Estimated by a model fitted to DFT

bcc W(111)/Ta₂GaC(0001); ML-predicted r²SCAN+rVV10; W_sep 4.92 J m⁻²
Be(0001) on TiAl-terminated antiperovskite-structured Ti₃AlN(111); ML-predicted r²SCAN+rVV10 (remark: this method has passed no lab check, and failed one on pairs that react); W_sep 3.82 J m⁻²
Nb(110) on wurtzite-structured BeO(11−20); ML-predicted r²SCAN+rVV10 (remark: this method failed a lab check: a work of adhesion's change between two substrates); W_sep 1.32 J m⁻²
Y₂BiO₂(101)/CoGa(110); ML-predicted r²SCAN+rVV10; W_sep 1.37 J m⁻²
Pt(110)/NdGaO₃(001); ML-predicted r²SCAN+rVV10 (remark: this method failed a lab check: work of separation); W_sep 2.12 J m⁻²
P63/mmc MnAs(10-10) on I4/mcm Cr5B3(101); ML-predicted r²SCAN+rVV10; W_sep 3.36 J m⁻²
CoAl₂O₄(100)/YScO₃(100); ML-predicted r²SCAN+rVV10; W_sep 2.64 J m⁻²
Ta₂B(001)/CuGaO₂(01-12); ML-predicted r²SCAN+rVV10 (remark: this method failed a lab check: work of separation); W_sep 2.75 J m⁻²
CoO(100)/Ga₂Te₅(121); ML-predicted r²SCAN+rVV10; W_sep 0.7 J m⁻²
Ti₃B₄(001)/Tm₂O₂S(0001); ML-predicted r²SCAN+rVV10 (remark: this method failed a lab check: work of separation); W_sep 2.45 J m⁻²
AuSn(0001)/TaN(10-10) (P-6m2); ML-predicted r²SCAN+rVV10; W_sep 1.13 J m⁻²
MoO₃(100)/La₂Zr₂O₇(110); ML-predicted r²SCAN+rVV10; W_sep 0.42 J m⁻²
ZrSiO₄(100)/Pb₃O₄(110); ML-predicted r²SCAN+rVV10; W_sep 0.85 J m⁻²
Ca₃BiN(110)/Ca₄Bi₂O(001); ML-predicted r²SCAN+rVV10; W_sep 0.58 J m⁻²
Ru(10-10)/Hf₅Ge₃(10-11); ML-predicted r²SCAN+rVV10; W_sep 5.01 J m⁻²
Li(110)/Ca₃VN₃(010); ML-predicted r²SCAN+rVV10 (remark: this method failed a lab check: work of separation); W_sep 0.93 J m⁻²
Pt₃Sn(111) on V-terminated A15-structured V₃Si(001); ML-predicted r²SCAN+rVV10 (remark: this method has passed no lab check, and failed one on pairs that react); W_sep 4.1 J m⁻²
Nb₃Si₂(100)/Sr₂Si(100); ML-predicted r²SCAN+rVV10 (remark: this method failed a lab check: work of separation); W_sep 1.71 J m⁻²
VB₂(10-11)/AlInP₂(100) [zincblende (110)]; ML-predicted r²SCAN+rVV10 (remark: this method failed a lab check: work of separation); W_sep 1.58 J m⁻²
Pd(111)/CoGe(110); ML-predicted r²SCAN+rVV10; W_sep 3.61 J m⁻²
WS₂(0001)/HfSiO₄(101); ML-predicted r²SCAN+rVV10; W_sep 0.48 J m⁻²
P6/mmm ZrB2(10-11) on I4/mmm La2O2Te(103); ML-predicted r²SCAN+rVV10 (remark: this method failed a lab check: work of separation); W_sep 1.7 J m⁻²
Co₂AlSi₂(0001)/Ag₂SO₄(001); ML-predicted r²SCAN+rVV10 (remark: this method failed a lab check: work of separation); W_sep 1.42 J m⁻²
NbP(103)/LaRh(010); ML-predicted r²SCAN+rVV10; W_sep 2.14 J m⁻²
Nd₂O₂S(0001)/Tl₂O(0001); ML-predicted r²SCAN+rVV10; W_sep 0.47 J m⁻²
FePt(100)/Bi₂Ir₂O₇(111); ML-predicted r²SCAN+rVV10; W_sep 2.86 J m⁻²
Fm-3m LiF(100) on Pnnm In4Se3(010); ML-predicted r²SCAN+rVV10; W_sep 0.17 J m⁻²
P-3m1 Ba3MgNb2O9(11-20) on P21/m TiS3(001); ML-predicted r²SCAN+rVV10; W_sep 0.4 J m⁻²
Zr₃Si(100)/IrO₂(101); ML-predicted r²SCAN+rVV10; W_sep 5.6 J m⁻²
La(111) on Ta-ended TaN(0001) (ε-TaN structure); ML-predicted r²SCAN+rVV10 (remark: this method has passed no lab check, and failed one on pairs that react); W_sep 3.53 J m⁻²
Pmmn TaNi3(100) on I4/mcm AgAuF4(101); ML-predicted r²SCAN+rVV10 (remark: this method failed a lab check: work of separation); W_sep 2.72 J m⁻²
MnSb(10-10)/MoC(10-10); ML-predicted r²SCAN+rVV10; W_sep 2.46 J m⁻²